Machine-learning estimates, not calculations

According to ML-HSE06, Si on C's site next to Sn on Si's site in 4H-SiC (P63mc) (remark: shallow levels aren't counted) has a position of the +1/0 level above the VBM of 0.58 eV. According to ML-estimated HSE06, Re substituting for Si directly beside the F interstitial in α-quartz SiO2 (P3221) (remark: shallow levels aren't counted) has a E(0/-1) − E_VBM of 5.53 eV. At the ML-HSE06 level, an extra Li atom between lattice sites directly beside a single F interstitial in m-HfO2 (remark: shallow levels aren't counted) shows a transition level for +1/0 relative to the VBM of 1.04 eV. According to estimated HSE06, Cd on Al's site next to a vacancy of Al in θ-Al2O3 (remark: shallow levels aren't counted) has a thermodynamic -2/-3 level above the valence band of 2.29 eV. At the ML-predicted HSE06 level, Al at a Hf site next to Be on the Hf site in Hf0.5Zr0.5O2 in hafnia's polar orthorhombic form, with Hf and Zr in alternate (001) planes (remark: shallow levels aren't counted) shows a thermodynamic 0/-1 level above the valence band of 1.26 eV. According to ML-predicted HSE06, a Cl_Si substitution paired with a Sb_Si substitution in diamond cubic Si (Fd-3m) (remark: shallow levels aren't counted) has a position of the +1/0 level above the VBM of 0.85 eV. At the ML-estimated HSE06 level, the nearest-neighbour configuration of substitutional P on the In site and As occupying one In site in zinc-blende InP (remark: shallow levels aren't counted) shows a E(+1/0) − E_VBM of 1.1 eV. At the ML-predicted HSE06 level, substitutional Zr on the Y site adjacent to the C-on-O substitution in bixbyite Y2O3 (remark: shallow levels aren't counted) shows a +7/+5 ionization level above the VBM of 1.88 eV.